Surrogate-model predictions

At the ML-estimated HSE06 level, the Ta_Hf-Te_O complex in monoclinic HfO2 in P21/c (remark: shallow levels aren't counted) shows a 0/-1 level below the conduction band minimum of 0.87 eV. At the ML-estimated HSE06 level, a Na_i interstitial beside Ga on the Mo site in molybdenite (MoS2) in P63/mmc (remark: shallow levels aren't counted) shows a E_C − ε(-1/-2) of 0.74 eV. At the ML-HSE06 level, Ti on Zn's site next to interstitial H in zinc-blende ZnTe (remark: shallow levels aren't counted) shows a transition level below conduction band (+1/-1) of 0.98 eV. According to surrogate HSE06, a single O interstitial directly beside Br on the C sublattice in diamond (remark: shallow levels aren't counted) has a ε(+2/+1) measured down from the conduction band edge of 4.58 eV. At the estimated HSE06 level, the C_Ga-V_Sb pair in zinc-blende GaSb in F-43m (remark: shallow levels aren't counted) shows an energy of the +2/+1 transition below the conduction band bottom of 0.63 eV. According to ML-HSE06, the Li_i defect adjacent to the N_i defect in diamond cubic Si in Fd-3m (remark: shallow levels aren't counted) has a ε(+1/0) measured down from the conduction band edge of 0.97 eV. According to estimated HSE06, the Ge_Ga-V_As pair in zinc-blende GaAs in F-43m (remark: shallow levels aren't counted) has a transition level below conduction band (0/-1) of 0.23 eV. At the estimated HSE06 level, the 1NN complex of one Re atom in place of a host Zn atom with a single F atom replacing O in wurtzite ZnO (remark: shallow levels aren't counted) shows a transition level below conduction band (+3/+2) of 1.14 eV. At the estimated HSE06 level, the V_Zr defect with substitutional Mg on the Zr site as its nearest neighbour in monoclinic ZrO2 (remark: shallow levels aren't counted) shows a transition level below conduction band (0/-2) of 3.58 eV. According to surrogate HSE06, O on the S site paired with a Be atom at an interstitial site in tungstenite (WS2) in P63/mmc (remark: shallow levels aren't counted) has a depth of the +1/0 level below the CBM of 0.39 eV. According to estimated HSE06, the 1NN complex of a single Ga vacancy with S at a site normally held by N in wurtzite GaN (remark: shallow levels aren't counted) has a transition level below conduction band (+1/0) of 2.19 eV. At the surrogate HSE06 level, C on In's site next to interstitial vanadium (V, which isn't a vacancy) in bixbyite In2O3 in Ia-3 (remark: shallow levels aren't counted) shows a transition level below conduction band (+2/+1) of 0.36 eV. According to ML-HSE06, an extra Fe atom between lattice sites directly beside the O vacancy in bixbyite Y2O3 (remark: shallow levels aren't counted) has an energy of the +4/+3 transition below the conduction band bottom of 4.29 eV. At the estimated hybrid DFT (HSE06) level, a complex of a tellurium substitutional on silicon and interstitial vanadium in 4H-SiC in P6_3mc (remark: shallow levels aren't counted) shows a transition level below conduction band (+2/+1) of 1.67 eV. At the ML-predicted HSE06 level, the C_Si-Li_i pair in α-quartz SiO2 (remark: shallow levels aren't counted) shows a ε(+1/0) measured down from the conduction band edge of 2.01 eV. At the estimated HSE06 level, Hf on the Ge sublattice and one Ga atom in place of a host Ge atom side by side in α-quartz GeO2 in P3121 (remark: shallow levels aren't counted) shows a 0/-1 transition level relative to the CBM (downward) of 3.85 eV.